Machine-learning estimates for materials that may not exist:

Calculations on F on S's site in La3SbS6 [P21] with ML-r2SCAN+rVV10 with HSE06 band edges (remark: further charges may be stable) yield a (0/−1) level relative to the valence band maximum of 1.6 eV.

With ML-hybrid DFT (HSE06), we obtain for a substitutional germanium impurity at the arsenic site (GeAs) in Ga<sub>2</sub>CuAsS<sub>2</sub> [I-4m2, #119] (remark: further charges may be stable) a (0/−1) level relative to the valence band maximum of 0.2 eV.

With ML-r2SCAN with HSE06 band edges, we obtain for a vacancy on the yttrium sublattice (VY) in WY<sub>2</sub>N<sub>4</sub> [P2<sub>1</sub>/c, #14] (remark: further charges may be stable) a (0/−1) level relative to the valence band maximum of 1.1 eV.

Calculations on a substitutional sulfur impurity at the fluorine site (SF) in GaMgCaF<sub>7</sub> [P2<sub>1</sub>/c, #14] with ML-hybrid DFT (HSE06) (remark: further charges may be stable) yield a (0/−1) level relative to the valence band maximum of 5.1 eV.

With ML-r2SCAN with HSE06 band edges, we obtain for a substitutional phosphorus impurity at the selenium site (PSe) in Sb<sub>2</sub>In<sub>2</sub>SeS<sub>3</sub> [C2, #5] (remark: further charges may be stable) a (0/−1) level relative to the valence band maximum of 0.1 eV.

With ML-hybrid DFT (HSE06), we obtain for a substitutional molybdenum impurity at the aluminum site (MoAl) in AlGaF<sub>6</sub> [R-3, #148] (remark: further charges may be stable) a (0/−1) level relative to the valence band maximum of 7.8 eV.

With ML-hybrid DFT (HSE06), we obtain for a nitrogen-on-gallium antisite (NGa) in YGa<sub>3</sub>N<sub>4</sub> [Pm, #6] (remark: further charges may be stable) a (0/−1) level relative to the valence band maximum of 2.1 eV.

Calculations on Mg on As's site in Mg15BAsS15 [R3m] with ML-hybrid DFT (HSE06) (remark: further charges may be stable) yield a (0/−1) level relative to the valence band maximum of 2.6 eV.

With ML-r2SCAN with HSE06 band edges, we obtain for Al on Ti's site in TiGeO4 [Cmmm] (remark: further charges may be stable) a (0/−1) level relative to the valence band maximum of 0.5 eV.

With ML-hybrid DFT (HSE06), we obtain for a substitutional platinum impurity at the oxygen site (PtO) in trizinc diarsenate (Zn<sub>3</sub>(AsO<sub>4</sub>)<sub>2</sub>) [P2<sub>1</sub>/c, #14] (remark: further charges may be stable) a (0/−1) level relative to the valence band maximum of 3.5 eV.

Calculations on Al on Ti's site in Ca2Ti3O8 [C2/m] with ML-hybrid DFT (HSE06) (remark: further charges may be stable) yield a (0/−1) level relative to the valence band maximum of 0.9 eV.

Calculations on Hg vacancy in Rb2HgS2 [I4/mmm] with ML-hybrid DFT (HSE06) (remark: further charges may be stable) yield a (0/−1) level relative to the valence band maximum of 2.2 eV.